formula; symmetry; system; theory; remark; result
LaRhSb4Si2; No. 123; -; ML-DFT (r2SCAN); -; bulk modulus B 81 GPa
K3TlCe2Se6; C2/m; -; ML-r2SCAN+rVV10; -; hole effective mass 2.65 m_0
Si–As–Se glass (14 at.% Si, 11 at.% As and 75 at.% Se); -; -; ML-hybrid DFT (HSE06); a learned potential made the glass; estimated E_g (without band tails) 2.45 eV
interface of Zn0.75Cd0.25O with Ga0.75In0.25N, coherently strained to (0001)-oriented ZnO; -; -; ML-HSE06 + spin-orbit coupling; this method failed a lab check; valence band discontinuity ΔE_v (positive if higher in Cd0.25Zn0.75O) -0.05 eV
ordered Sr0.6Ca0.4O; No. 136; -; ML-DFT (r2SCAN); -; rigidity modulus 59 GPa
CsKMo3O10; P-1; -; ML-DFT (r2SCAN); -; rigidity modulus 11.7 GPa
BaMg on amorphous HfO2 with 4.5 O/nm² between them; -; -; ML-DFT (r2SCAN); a learned potential made the glass; rigid work of separation 2.91 J m-2
cubic perovskite strontium metasilicate; -; silicon-site cadmium; an ML model of the study of a defect (r2SCAN, against HSE06's band edges, with one trapped carrier's self-interaction removed); further charges may be stable; defect formation energy at mid-gap under the most favorable growth conditions 0.35 eV